Neural-network predictions for known or invented materials (not first-principles results)

1. tetragonal YLa$_2$S$_4$Ru [P4/mmm]: ML-r2SCAN meta-GGA G 36.7 GPa
2. Nb$_4$O$_5$(201) (P4$_2$/nmc)/TiO$_2$(101) (P4$_2$/mnm) Schottky contact: ML-r2SCAN+rVV10 with HSE06 band edges (remark: this method failed a lab check) n-SBH 0.51 eV
3. C24H32CoN8O4S2 [P-1]: ML-r2SCAN+rVV10 bulk elastic modulus 14.9 GPa
4. InGaN2 [Pmc21], C on N's site: ML-r2SCAN with HSE06 band edges (remark: further charges may be stable) trap level E$_t$ − E$_v$ (0/1−) 0.73 eV
5. TbInSiO5 [P212121]: ML-r2SCAN, quasi-harmonic to first order direction-averaged linear expansion coefficient α$_L$(300 K) computed with the r2SCAN functional 6.0 ppm/K
6. interface of YAl$_x$In$_{1-x}$O$_3$ (x = 0.25) with SrTiO$_3$, strained to KTa$_{0.5}$Sb$_{0.5}$O$_3$ (001): an ML model of a dielectric-dependent hybrid + spin-orbit coupling (remark: this method failed a lab check) barrier height for holes going from YAl$_{0.25}$In$_{0.75}$O$_3$ to SrTiO$_3$ -0.26 eV
7. orthorhombic LaCdSbSe [Pmmn], (001) slab: ML-r2SCAN+rVV10 ionization potential 4.94 eV
8. a-Be$_2$In$_2$O$_5$/GaN: ML-r2SCAN with hybrid band edges (remark: a learned potential made the glass; this method failed a lab check) ΔE$_c$ (barrier for electrons) -0.55 eV